formula & space group & method & shear modulus [GPa] \\
\hline
tetragonal Fe5SbAs & P4/mmm, tetragonal & ML-r2SCAN & 44.9 \\
orthorhombic Cr3MnB4 & Pmm2, orthorhombic & ML-r2SCAN & 226 \\
ZnSc2S4 & Fd-3m & ML-r2SCAN & 37.9 \\
In3Ir2Pd2 & R-3m & ML-r2SCAN & 43.2 \\
TiSc3 & I4/mmm & ML-r2SCAN & 33.5 \\
Tb3MgMnB40 & P-3 & ML-r2SCAN & 173 \\
Nb3Ir4Al2Sb3 & Fmm2 & ML-r2SCAN+rVV10 & 78 \\
orthorhombic CaNi2(VO)2(AsO4)4 & Pmc2_1, orthorhombic & ML-r2SCAN+U & 41.3 \\
monoclinic Ca(OCN)2 & C2/c, monoclinic & ML-r2SCAN & 34.4 \\
orthorhombic Mn2AlCrAg2S8 & Imma, orthorhombic & ML-r2SCAN & 25.8 \\
GaTeO4·3H2O & P213 & ML-r2SCAN & 23.0 \\
NbMn2Pt9 & P4/mmm & ML-r2SCAN & 96 \\
Sc3Cd7Ag14Sn7Te16Se15 & Fmm2 & ML-r2SCAN+rVV10 & 11.9 \\
monoclinic DyMg5Bi4 & C2/m, monoclinic & ML-r2SCAN & 16.7 \\
tetragonal ZrNbTc & I4mm, tetragonal & ML-r2SCAN & 71 \\
Cs2ZnPdF6 & Fm-3m & ML-r2SCAN & 30.7 \\